Within ML-r²SCAN + SOC, Sc4Ga6O15 (P-1) is found to have a valence spin splitting of 0.00 meV.

Within ML-r²SCAN + SOC, MgPo(GaS3)2 (P-43m) is found to have a valence spin splitting of 0.13 meV.

Within ML-r²SCAN + SOC, Au2GeF8 (P-1) is found to have a valence spin splitting of 0.00 meV.

SrCaFe4O8 (R3m) was studied in ML-r²SCAN + SOC, where its valence spin splitting equals 0.03 meV.

ordered Rb0.5Cs0.5CuBr2 (I222) was studied in ML-r²SCAN + SOC, where its valence spin splitting equals 0.29 meV.

C14H13CuO2 (P-1) was studied in ML-r²SCAN + SOC, where its valence spin splitting equals 0.00 meV.

Within ML-r²SCAN + SOC, RbHoGe14Br6F14 (P-1) is found to have a valence spin splitting of 0.00 meV.

Within ML-r²SCAN + SOC, CoV8O21 (P-1) is found to have a valence spin splitting of 0.00 meV.

Within ML-r²SCAN + SOC, ordered In0.5Ga0.5Sb (P-4m2) is found to have a valence spin splitting of 0.00 meV.

Within ML-r²SCAN + SOC, ZnRuF7 (P2_12_12_1) is found to have a valence spin splitting of 0.83 meV.

MgBeSi2As2P2 (P1) was studied in ML-r²SCAN + SOC, where its valence spin splitting equals 0.19 meV.

K2P3 (R-3) was studied in ML-r²SCAN + SOC, where its valence spin splitting equals 0.00 meV.